Estimates, from a fitted model

# ML-estimated elastic stiffness constant C11 [gigapascals]; ML-estimated enthalpy of formation [eV/atom]; ML-estimated coefficient of linear thermal expansion [10⁻⁶/K]; ML-estimated volume modulus [GPa]
Mo₃Sb₄.₃₆S₂.₆₄: 170 -0.40 10.5 105
Im3̄m Mo₃Sb₅.₂₉Te₁.₇₁: 180 -0.16 10.7 110
Im3̄ LaSi₁₂Fe₄: 290 -0.36 10.0 152
P4/nmm CaIF: 66 -3.03 25.5 24.2
Dy₆Ti₆Ga₂Sb₂O₂₉: 270 -3.17 7.8 174
Cs0.9Rb0.1C8: 390 -0.04 11.7 85
copper(II) iodide: 28 -0.23 23.0 17.6
Ce0.05La0.95Cl3: 60 -2.79 21.3 37.9